Properties predicted by machine learning

[ML-DFT (r2SCAN)] LaPSe4 (P21/m): mean linear CTE at 300 K = 17.4 10⁻⁶/K
[ML-DFT (r2SCAN)] ScRh5 (P6/mmm), (30-31) surface plane: work function φ = 4.52 eV
[ML-r²SCAN+rVV10] melt-quenched amorphous Si42P40H18 (at.%, 2.183 g/cc) (remark: a learned potential made the glass): formation energy E_f = 0.09 eV/atom
[ML-r²SCAN+rVV10] CaZr2S3 (P63/mmc), (10-12) surface plane: work function φ = 3.25 eV
[ML-hybrid DFT (HSE06)] melt-quenched amorphous Ga16Ge24As35S25 (at.%) (remark: a learned potential made the glass): estimated gap without tail states = 1.85 eV
[ML-DFT (r2SCAN)] Hf3Rh5/α-Ga2O3(0001): γ_int = -0.51 J/m2
[ML-DFT (r2SCAN)] PtCoO2/ZnO(0001): γ_int = -0.22 J/m2
[ML-r²SCAN+D3] melt-quenched amorphous As34Te57Se9 (at.%) (remark: a learned potential made the glass): energy of formation = 0.10 eV/atom